Estimated by a model fitted to DFT

## tetragonal FeGa3 (101) on a tetragonal Pr2O2Te (103) substrate
ML-r²SCAN+rVV10 results
separation work: 1.22 J/m2

## orthorhombic TcP3 (100) on a tetragonal Ag2BaGeS4 (100) substrate
ML-r²SCAN+rVV10 results
separation work: 0.76 J/m2

## TiSi-terminated Ti5Si3 (10−11) (Mn5Si3 structure) covered by Tl (0001)
ML-r²SCAN+rVV10 results
remark: this method has passed no lab check, and failed one on pairs that react
ideal work of separation (W_sep): 1.55 J/m2

## tetragonal Nb4N5 (100) on a cubic Ni (110) substrate
ML-r²SCAN+rVV10 results
separation work: 2.9 J/m2

## hexagonal YCu5 (10-10) on an orthorhombic ScSi (001) substrate
ML-r²SCAN+rVV10 results
separation work: 2.61 J/m2

## Pnnm FeAs2(101) on Pbca PdSe2(001)
ML-r²SCAN+rVV10 results
separation work: 1.52 J/m2

## Fd-3m LiGa(100) on P63/mmc Sr(10-10)
ML-r²SCAN+rVV10 results
separation work: 1.18 J/m2

## Rh(111) on W-ended W2B(001) (CuAl2 structure)
ML-r²SCAN+rVV10 results
remark: this method has passed no lab check, and failed one on pairs that react
ideal work of separation (W_sep): 6.26 J/m2

## orthorhombic Cu3Al (100) on a rhombohedral Pt2Te3 (0001) substrate
ML-r²SCAN+rVV10 results
separation work: 1.13 J/m2

## I4/mmm Sr2TiO4(001) on R3c Ag3AsS3(11-20)
ML-r²SCAN+rVV10 results
separation work: 0.62 J/m2

## orthorhombic ZnCl2 (110) on a tetragonal XeF2 (101) substrate
ML-r²SCAN+rVV10 results
separation work: 0.23 J/m2

## R-3m Pt2Te3(0001) on Imma BaPbO3(110)
ML-r²SCAN+rVV10 results
remark: this method failed a lab check: work of separation
separation work: 0.75 J/m2

## Pm-3m AuZn(110) on I-42d AgAlTe2(110)
ML-r²SCAN+rVV10 results
remark: this method failed a lab check: work of separation
separation work: 0.94 J/m2

## TaN (10-10) (P-6m2) on an orthorhombic ScAlN2 (010) [wurtzite (10-10)] substrate
ML-r²SCAN+rVV10 results
remark: this method failed a lab check: work of separation
separation work: 2.42 J/m2

## orthorhombic In4Te3 (010) on a cubic FeSi (110) substrate
ML-r²SCAN+rVV10 results
separation work: 1.15 J/m2

## cubic Mo (111) on a hexagonal Co (0001) substrate
ML-r²SCAN+rVV10 results
separation work: 4.14 J/m2

## cubic Fe4N (100) on a tetragonal Ir3Si (101) substrate
ML-r²SCAN+rVV10 results
separation work: 5.09 J/m2

## Pm-3m TbZn(100) on F-43m BAs(110)
ML-r²SCAN+rVV10 results
remark: this method failed a lab check: work of separation
separation work: 2.76 J/m2

## Fm-3m BaS(100) on I-4 BAsO4(100)
ML-r²SCAN+rVV10 results
separation work: 0.43 J/m2

## hexagonal AlB2 (0001) on a cubic YB6 (111) substrate
ML-r²SCAN+rVV10 results
separation work: 3.06 J/m2

## cubic DyH2 (111) on a cubic TaC (100) substrate
ML-r²SCAN+rVV10 results
separation work: 2.07 J/m2

## tetragonal Ba2HfS4 (001) on a tetragonal AuI (001) substrate
ML-r²SCAN+rVV10 results
separation work: 0.28 J/m2

## GeO2 (100) (rutile structure) covered by Sn (100)
ML-r²SCAN+rVV10 results
remark: this method failed a lab check: a work of adhesion's change between two substrates
ideal work of separation (W_sep): 0.44 J/m2

## VC (110) (rock salt structure) covered by Ag (111)
ML-r²SCAN+rVV10 results
remark: this method has passed no lab check, and failed one on pairs that react
ideal work of separation (W_sep): 2.49 J/m2